Estimated by a model fitted to DFT

{"compound": "polar orthorhombic HfO2", "system": "As on O's site next to W on Hf's site", "method": "ML-predicted HSE06", "remark": "shallow levels aren't counted", "-4/-5 level, VBM-referenced [eV]": 5.66}
{"compound": "hexagonal La2O3", "space_group": "P-3m1", "system": "N_O-Sc_La pair", "method": "ML-predicted HSE06", "remark": "shallow levels aren't counted", "thermodynamic charge transition level (+2/0) from the valence band [eV]": 2.24}
{"compound": "diamond (C)", "system": "P_C-Ru_C complex", "method": "estimated HSE06", "remark": "shallow levels aren't counted", "-1/-2 ionization level above the VBM [eV]": 5.07}
{"compound": "4H-SiC", "system": "complex of a H_C substitution and an extra, interstitial Co atom", "method": "surrogate HSE06", "remark": "shallow levels aren't counted", "ε(-1/-2) referenced to the valence band edge [eV]": 3.1}
{"compound": "crystalline InGaZnO4, with Ga and Zn ordered in rows", "system": "first-neighbour pair formed by a vacant O site and Nb at a site normally held by Ga", "method": "ML-HSE06", "remark": "shallow levels aren't counted", "location of ε(+4/+2) above the valence band edge [eV]": 1.97}
{"compound": "zinc-blende BN", "system": "single Si atom replacing B and the Ta_B substitutional defect side by side", "method": "estimated HSE06", "remark": "shallow levels aren't counted", "0/-1 thermodynamic level (from VBM) [eV]": 5.13}
{"compound": "monoclinic ZrO2", "space_group": "P21/c", "system": "Li at a site normally held by Zr immediately neighbouring Si substituting for Zr", "method": "ML-predicted HSE06", "remark": "shallow levels aren't counted", "-1/-3 level relative to the VBM [eV]": 1.83}
{"compound": "MgO", "space_group": "Fm-3m", "system": "As substituting for O paired with Na substituting for Mg", "method": "ML-HSE06", "remark": "shallow levels aren't counted", "thermodynamic charge transition level (+2/+1) from the valence band [eV]": 1.5}
{"compound": "cubic Sc2O3", "space_group": "Ia-3", "system": "S_O-Zn_Sc pair", "method": "ML-predicted HSE06", "remark": "shallow levels aren't counted", "transition level above valence band (-1/-3) [eV]": 5.65}
{"compound": "rhombohedral perovskite LaAlO3", "system": "Cu_La-V_O complex", "method": "ML-estimated HSE06", "remark": "shallow levels aren't counted", "thermodynamic +1/0 level above the valence band [eV]": 1.45}
{"compound": "alpha-GaN", "system": "F_N-Si_N complex", "method": "surrogate HSE06", "remark": "shallow levels aren't counted", "E(+2/+1) − E_VBM [eV]": 0.56}
{"compound": "alpha-quartz SiO2", "space_group": "P3221", "system": "Na on Si's site next to S on O's site", "method": "surrogate HSE06", "remark": "shallow levels aren't counted", "+1/-1 thermodynamic level (from VBM) [eV]": 2.74}
{"compound": "β-Ga2O3", "system": "N_O-O_i complex", "method": "estimated HSE06", "remark": "shallow levels aren't counted", "transition level above valence band (0/-1) [eV]": 2.54}
{"compound": "corundum (Al2O3)", "system": "Nb on the Al site paired with substitutional Ta on the Al sublattice", "method": "estimated HSE06", "remark": "shallow levels aren't counted", "transition level above valence band (+3/+2) [eV]": 3.63}
{"compound": "rutile SnO2", "system": "Lu-on-Sn substitution as a nearest neighbour of Ga on the Sn sublattice", "method": "surrogate HSE06", "remark": "shallow levels aren't counted", "ε(-1/-2) referenced to the valence band edge [eV]": 1.46}
{"compound": "bulk 2H-WSe2", "system": "Se on W's site next to W on Se's site", "method": "ML-estimated HSE06", "remark": "shallow levels aren't counted", "location of ε(0/-1) above the valence band edge [eV]": 0.86}
{"compound": "hafnon, HfSiO4", "system": "Re on Si's site next to S on O's site", "method": "ML-predicted HSE06", "remark": "shallow levels aren't counted", "ε(-1/-2) referenced to the valence band edge [eV]": 6.25}
{"compound": "CuAu-I ordered InGaAs2", "system": "fluorine at an arsenic site paired with the arsenic vacancy, an ordered alloy", "method": "ML-HSE06", "remark": "shallow levels aren't counted", "position of the +2/+1 level above the VBM [eV]": 0.2}
{"compound": "β-Si3N4", "system": "Zn at a site normally held by Si adjacent to the C-on-N substitution", "method": "ML-estimated HSE06", "remark": "shallow levels aren't counted", "ε(-1/-2) referenced to the valence band edge [eV]": 2.85}
{"compound": "Hf0.5Zr0.5O2 in hafnia's polar orthorhombic form, with Hf and Zr in alternate (001) planes", "system": "nearest-neighbor pair of K in place of one Hf atom and Br on the O site", "method": "estimated HSE06", "remark": "shallow levels aren't counted", "ε(-2/-4) − E_V [eV]": 5.29}
{"compound": "2H-MoS2", "space_group": "P63/mmc", "system": "complex of substitutional Ca on the Mo sublattice and a Ni atom occupying a Mo site", "method": "ML-HSE06", "remark": "shallow levels aren't counted", "ε(-2/-3) referenced to the valence band edge [eV]": 1.21}
{"compound": "bulk 2H-WS2", "system": "Na on W's site next to interstitial Na", "method": "surrogate HSE06", "remark": "shallow levels aren't counted", "ε(-1/-2) above the valence band maximum [eV]": 0.49}
{"compound": "zircon (ZrSiO4)", "system": "Li substituting for Zr as a nearest neighbour of Ba occupying one Zr site", "method": "surrogate HSE06", "remark": "shallow levels aren't counted", "-2/-3 ionization level above the VBM [eV]": 1.95}
{"compound": "zinc-blende ZnSe", "system": "nearest-neighbor pair of a Se_i interstitial and Hf at a Zn site", "method": "ML-estimated HSE06", "remark": "shallow levels aren't counted", "ε(+1/0) − E_V [eV]": 1.86}